Estimates, from a fitted model

# ML-estimated band-gap energy [eV]; ML-estimated atomic volume [Å³]
V₂Te₃O₁₁, 2.24 13.83
K₂Dy₂Ti₂.₇Ge₀.₃O₁₀, 3.49 12.84
Mg10Ge16(B2Se17)3, 2.24 24.6
BeCu2GeSe4, 1.62 20.2
InSb₂Se₄Cl, 1.37 26.8
K₀.₀₁Na₀.₉₉FeO₂, 2.47 12.16
SnZr0.5Ti0.5Se3, 0.74 24.9
Mn₂BaMoO₆, 1.92 12.95
Cs₂Cd(SO₃)₂, 5.24 18.30
VSeClO3 (space group Pna21), 1.91 15.65
Nd₂Ge₂Pb₂O₉, 3.46 14.92
Ba₂SiS₂O₂, 4.51 21.2
CBrO2, 3.80 18.13
Rb2Sn(SiSe3)2, 2.12 30.3
KEuCl₃, 3.09 30.8
Sr1.98Cu0.02NiWO6, 3.09 12.18
TeOF4, 4.98 15.29
In₀.₈₄Ni₀.₁₆TaO₄, 4.33 11.84
BaTl2SnS4, 2.20 28.1
Zn₀.₉₉Ca₀.₀₁SnAs₂, 0.66 25.2
BaSn₀.₉₄Fe₀.₀₆O₃, 2.88 13.86
Mn₀.₃₃Mg₀.₆₇GeN₂, 3.09 12.09
MgCO₂.₇Cu₀.₃, 3.28 10.32
Lu₀.₇₃Yb₀.₂₇PO₄, 4.84 11.74
EuFeOSe, 1.43 19.17
In₂HgO₄, 2.37 13.67
MnS0.4Te1.6, 0.86 25.6
Be₀.₂Zn₀.₈Se, 3.11 21.4
ZnCu2O3, 1.35 10.36
MgSb₁.₉₅Ga₀.₀₅O₆, 3.99 11.00
Cs₀.₉AlZn₀.₁Se₂, 3.32 32.6
In₁₈H₄₂Bi₂I₉N₃, 1.81 19.27